{"formula": "orthorhombic SrGa4S7", "sg": "Pmn21", "case": "V_S, at the defect's most favorable μ limit", "xc": "ML-r2SCAN with HSE06 band edges", "remark": "further charges may be stable", "formation energy (EF = Eg/2) [eV]": 1.09}
{"formula": "tetragonal Ag2ZnSiSe4", "sg": "I-4", "case": "H_i, at the defect's most favorable μ limit", "xc": "ML-r2SCAN with HSE06 band edges", "remark": "further charges may be stable", "formation energy (EF = Eg/2) [eV]": 1.62}
{"formula": "cubic MgCd3Se4", "sg": "P-43m", "case": "Ir_Cd, at the defect's most favorable μ limit", "xc": "ML-r2SCAN+rVV10 with HSE06 band edges", "remark": "further charges may be stable", "formation energy (EF = Eg/2) [eV]": 2.05}
{"formula": "BeO", "sg": "P42/mnm", "case": "interstitial In, in the growth that favours it most", "xc": "ML-r2SCAN with HSE06 band edges", "remark": "further charges may be stable", "formation energy (EF = Eg/2) [eV]": 7.87}